Learned estimates of DFT results (not calculations)

Task: estimate the ML-r2SCAN+rVV10 with HSE06 band edges result for TaVO5(101) [Pnma]/GeS(001) [Pnma].
Answer: valence offset (film less substrate) -3.3 eV